Output of a DFT surrogate for real and hypothetical materials (not simulated directly).

| crystal | functional | remark | valence band offset E<sub>v</sub>(first layer) − E<sub>v</sub>(second layer) [eV] |
|---|---|---|---|
| Al0.9375Ga0.0625N/In0.25Al0.3125Ga0.4375N on ZnO(10−10) | ML-HSE06 + spin-orbit coupling | this method failed a lab check | -0.45 |
| Ga<sub>0.375</sub>In<sub>0.625</sub>As/In<sub>0.3125</sub>Al<sub>0.25</sub>Ga<sub>0.4375</sub>Sb heterostructure, (110) orientation, at the in-plane lattice constant of GaSb | ML-HSE06 + spin-orbit coupling | this method failed a lab check | -0.53 |
| GaP<sub>0.5625</sub>As<sub>0.4375</sub>/In<sub>0.0625</sub>Al<sub>0.6875</sub>Ga<sub>0.25</sub>As<sub>0.5625</sub>Sb<sub>0.4375</sub> heterostructure, (001) orientation, at the in-plane lattice constant of InP | ML-HSE06 + spin-orbit coupling | this method failed a lab check | 0.00 |
| ZnTe/Zn<sub>0.125</sub>Mg<sub>0.875</sub>S<sub>0.375</sub>Te<sub>0.625</sub> heterostructure, (001) orientation, at the in-plane lattice constant of In<sub>0.875</sub>Al<sub>0.125</sub>As | ML-HSE06 + spin-orbit coupling | this method failed a lab check | 0.78 |
| In0.0625Al0.125Ga0.8125N/In0.0625Al0.9375N on GaN(0001) | ML-HSE06 + spin-orbit coupling | this method failed a lab check | 0.51 |
| In0.5Al0.5As/Hg0.6875Mg0.3125S on GaSb(110) | ML-HSE06 + spin-orbit coupling | this method failed a lab check | 0.71 |
| In<sub>0.5</sub>Al<sub>0.5</sub>As<sub>0.5625</sub>P<sub>0.4375</sub>/MgSe<sub>0.75</sub>S<sub>0.25</sub> heterostructure, (110) orientation, at the in-plane lattice constant of InP | ML-HSE06 + spin-orbit coupling | this method failed a lab check | 1.67 |
| Ga<sub>0.875</sub>In<sub>0.125</sub>As/ZnTe<sub>0.6875</sub>Se<sub>0.3125</sub> heterostructure, (001) orientation, at the in-plane lattice constant of InP | ML-HSE06 + spin-orbit coupling | this method failed a lab check | 0.29 |
| In0.1875Ga0.8125As/Al0.4375Ga0.5625As on AlAs0.6875P0.3125(001) | ML-HSE06 + spin-orbit coupling | this method failed a lab check | 0.35 |
| Al0.125Ga0.875As/InP on GaAs(001) | ML-HSE06 + spin-orbit coupling | this method failed a lab check | 0.22 |
| Al<sub>0.6875</sub>In<sub>0.3125</sub>As/AlSb<sub>0.8125</sub>P<sub>0.1875</sub> heterostructure, (001) orientation, at the in-plane lattice constant of GaSb | ML-HSE06 + spin-orbit coupling | this method failed a lab check | -0.24 |
| In<sub>0.375</sub>Ga<sub>0.625</sub>As<sub>0.375</sub>Sb<sub>0.625</sub>/In<sub>0.375</sub>Al<sub>0.625</sub>As<sub>0.375</sub>Sb<sub>0.625</sub> heterostructure, (001) orientation, at the in-plane lattice constant of InAs | ML-HSE06 + spin-orbit coupling | this method failed a lab check | 0.28 |
| GaAs0.6875Sb0.3125/Al0.75Ga0.25As0.625Sb0.375 on InP(001) | ML-HSE06 + spin-orbit coupling | this method failed a lab check | 0.35 |
| CdSe<sub>0.4375</sub>S<sub>0.5625</sub>/Al<sub>0.25</sub>In<sub>0.75</sub>As heterostructure, (001) orientation, at the in-plane lattice constant of InP | ML-HSE06 + spin-orbit coupling | this method failed a lab check | -0.99 |
| InP/Zn<sub>0.4375</sub>Cd<sub>0.3125</sub>Mg<sub>0.25</sub>Se heterostructure, (001) orientation, at the in-plane lattice constant of Zn<sub>0.625</sub>Cd<sub>0.375</sub>Se | ML-HSE06 + spin-orbit coupling | this method failed a lab check | 0.63 |
| GaSb/ZnTe<sub>0.9375</sub>Se<sub>0.0625</sub> heterostructure, (001) orientation, at the in-plane lattice constant of Al<sub>0.0625</sub>Ga<sub>0.9375</sub>Sb | ML-HSE06 + spin-orbit coupling | this method failed a lab check | 0.74 |
| ZnSe/GaSb<sub>0.375</sub>As<sub>0.625</sub> heterostructure, (001) orientation, at the in-plane lattice constant of GaAs | ML-HSE06 + spin-orbit coupling | this method failed a lab check | -1.47 |
| In<sub>0.1875</sub>Al<sub>0.25</sub>Ga<sub>0.5625</sub>As/AlP<sub>0.125</sub>As<sub>0.875</sub> heterostructure, (001) orientation, at the in-plane lattice constant of AlP | ML-HSE06 + spin-orbit coupling | this method failed a lab check | 0.63 |
| Al<sub>0.6875</sub>In<sub>0.3125</sub>As/In<sub>0.6875</sub>Ga<sub>0.3125</sub>As<sub>0.5</sub>P<sub>0.5</sub> heterostructure, (001) orientation, at the in-plane lattice constant of AlP<sub>0.3125</sub>Sb<sub>0.6875</sub> | ML-HSE06 + spin-orbit coupling | this method failed a lab check | -0.11 |
| GaAs/In<sub>0.1875</sub>Al<sub>0.8125</sub>As<sub>0.8125</sub>Sb<sub>0.1875</sub> heterostructure, (001) orientation, at the in-plane lattice constant of GaSb | ML-HSE06 + spin-orbit coupling | this method failed a lab check | 0.38 |
| In<sub>0.25</sub>Ga<sub>0.75</sub>As<sub>0.75</sub>Sb<sub>0.25</sub>/Al<sub>0.625</sub>Ga<sub>0.375</sub>As<sub>0.5</sub>Sb<sub>0.5</sub> heterostructure, (110) orientation, at the in-plane lattice constant of GaAs | ML-HSE06 + spin-orbit coupling | this method failed a lab check | 0.13 |
| Al<sub>0.75</sub>Ga<sub>0.25</sub>As<sub>0.5625</sub>Sb<sub>0.4375</sub>/AlP<sub>0.375</sub>As<sub>0.625</sub> heterostructure, (001) orientation, at the in-plane lattice constant of GaSb | ML-HSE06 + spin-orbit coupling | this method failed a lab check | 0.37 |
| Al<sub>0.0625</sub>Ga<sub>0.9375</sub>As<sub>0.5625</sub>Sb<sub>0.4375</sub>/Al<sub>0.5625</sub>In<sub>0.4375</sub>As heterostructure, (001) orientation, at the in-plane lattice constant of Zn<sub>0.375</sub>Cd<sub>0.625</sub>Se | ML-HSE06 + spin-orbit coupling | this method failed a lab check | 0.65 |
| Ga<sub>0.75</sub>In<sub>0.25</sub>P/Al<sub>0.8125</sub>In<sub>0.1875</sub>P heterostructure, (110) orientation, at the in-plane lattice constant of GaAs<sub>0.375</sub>P<sub>0.625</sub> | ML-HSE06 + spin-orbit coupling | this method failed a lab check | 0.46 |
| Ga<sub>0.9375</sub>In<sub>0.0625</sub>N/Ga<sub>0.75</sub>In<sub>0.25</sub>N heterostructure, (0001) orientation, at the in-plane lattice constant of ZnO | ML-HSE06 + spin-orbit coupling | this method failed a lab check | -0.19 |
| In0.1875Al0.5625Ga0.25N/Mg0.25Cd0.125Zn0.625O on In0.1875Ga0.8125N(0001) | ML-HSE06 + spin-orbit coupling | this method failed a lab check | -0.03 |
| In0.375Al0.625As0.75Sb0.25/In0.9375Al0.0625P on InP(001) | ML-HSE06 + spin-orbit coupling | this method failed a lab check | 0.51 |
| Al<sub>0.3125</sub>In<sub>0.6875</sub>As/Si heterostructure, (001) orientation, at the in-plane lattice constant of InAs | ML-HSE06 + spin-orbit coupling | this method failed a lab check | -0.32 |
| Al<sub>0.375</sub>In<sub>0.625</sub>P/Ga<sub>0.1875</sub>Al<sub>0.8125</sub>As heterostructure, (001) orientation, at the in-plane lattice constant of GaAs | ML-HSE06 + spin-orbit coupling | this method failed a lab check | -0.18 |
| ZnS0.4375Te0.5625/In0.25Ga0.75As on GaAs(001) | ML-HSE06 + spin-orbit coupling | this method failed a lab check | -0.34 |
| AlP<sub>0.125</sub>As<sub>0.875</sub>/Ga<sub>0.3125</sub>Al<sub>0.6875</sub>As heterostructure, (001) orientation, at the in-plane lattice constant of GaP | ML-HSE06 + spin-orbit coupling | this method failed a lab check | -0.27 |
| Ga<sub>0.6875</sub>In<sub>0.3125</sub>P/Ga<sub>0.0625</sub>Al<sub>0.9375</sub>As heterostructure, (001) orientation, at the in-plane lattice constant of GaAs | ML-HSE06 + spin-orbit coupling | this method failed a lab check | 0.12 |